ML-r²SCAN+rVV10 gives InOH (space group P21) an effective mass of electrons of 0.31 m_e. ML-DFT (r2SCAN) predicts that MgGaCrS4 (space group P2/c) has a shear modulus of 40.7 GPa. ML-r²SCAN+rVV10 gives amorphous indium-selenium-sulfur (25 at.% In, 56 at.% Se and 19 at.% S) (remark: a learned potential made the glass) a Young's modulus (Y) of 24.8 GPa. ML-r²SCAN with HSE06 band edges gives a Cl monovacancy in Zn2(SeO3)Cl2 (space group P21/c) (in the growth that favours it most) (remark: further charges may be stable) an energy of defect formation with the Fermi level at the gap centre of 1.25 eV. ML-r²SCAN+rVV10 predicts that MgAl2SiAs4 (space group Cmcm) has a directionally averaged lattice thermal conductivity κ_l at 300 K for a monoisotopic composition (Peierls–Boltzmann equation, r2SCAN) of 11.5 W/(m K). ML-DFT (r2SCAN) predicts that the (010) surface of NaCaLa(O2)F4 (space group Cm) has a surface energy of 0.65 J/m². an ML model of the study of adsorption in HSE06+D4 (starting from r²SCAN's structures) predicts that the (11-20) surface of AgBiS2 (space group P3m1) has an O adsorption energy (HSE06+D4) of 2.09 eV. ML-DFT (r2SCAN) predicts that magnesium chloride hydroxide (space group P63mc) has a hole eff. mass of 2.83 m_e. an ML model of a dielectric-dependent hybrid + SOC gives the junction between SrTi0.75Hf0.25O3 and KNbO3, strained to BaGe0.75Hf0.25O3 (001) (remark: this method failed a lab check) an E_v(SrHf0.25Ti0.75O3) - E_v(KNbO3) of -0.04 eV. ML-hybrid DFT (HSE06) gives CsSnBi (space group C2221) a predicted band gap E_g of 1.33 eV. ML-r²SCAN+rVV10 predicts that amorphous Zn23.8W11.7Ga2.3O62.3 (remark: a learned potential made the glass) has a per-atom formation energy of -1.92 eV atom⁻¹. ML-DFT (r2SCAN) predicts that amorphous Ba84Te16 oxide (remark: a learned potential made the glass) has a static relative permittivity of 16.3.